# Neural-network predictions for possibly hypothetical materials

Within ML-r²SCAN, trigonal Ba2Rh4AlSn (P-3m1) is found to have a formation energy E_f calculated with spin–orbit coupling (SOC) of -0.53 eV per atom.
tetragonal La6SbRu2S3 (P-42m) was studied in ML-r2SCAN+rVV10, where its formation energy E_f calculated with spin–orbit coupling (SOC) equals -1.51 eV per atom.
Within ML-r²SCAN, Zn4Pb (Imma) is found to have a formation energy E_f calculated with spin–orbit coupling (SOC) of 0.14 eV per atom.
monoclinic Sr4N2AtCl (P2_1/m) was studied in ML-r2SCAN+rVV10, where its formation energy E_f calculated with spin–orbit coupling (SOC) equals -1.38 eV per atom.
Within ML-r²SCAN, tetragonal LiIrIn4 (I4/mcm) is found to have a formation energy E_f calculated with spin–orbit coupling (SOC) of -0.28 eV per atom.
Within ML-r²SCAN, tetragonal Sr2IrIn8 (P4/mmm) is found to have a formation energy E_f calculated with spin–orbit coupling (SOC) of -0.40 eV per atom.
monoclinic Zr6SbPd2Pt3 (P2/m) was studied in ML-r²SCAN, where its formation energy E_f calculated with spin–orbit coupling (SOC) equals -0.88 eV per atom.
triclinic Ca2Y4NpTiN8 (P-1) was studied in ML-r²SCAN, where its formation energy E_f calculated with spin–orbit coupling (SOC) equals -1.74 eV per atom.
monoclinic TlSnBrF2 (P2_1/m) was studied in ML-r2SCAN+rVV10, where its formation energy E_f calculated with spin–orbit coupling (SOC) equals -1.79 eV per atom.
Within ML-r2SCAN+rVV10, rhombohedral PaPBr (R-3m) is found to have a formation energy E_f calculated with spin–orbit coupling (SOC) of -1.53 eV per atom.
orthorhombic Mg8IrPd2 (Immm) was studied in ML-r²SCAN, where its formation energy E_f calculated with spin–orbit coupling (SOC) equals -0.38 eV per atom.
Within ML-r²SCAN, tetragonal Co7AlBi2As2 (I4/mmm) is found to have a formation energy E_f calculated with spin–orbit coupling (SOC) of 0.00 eV per atom.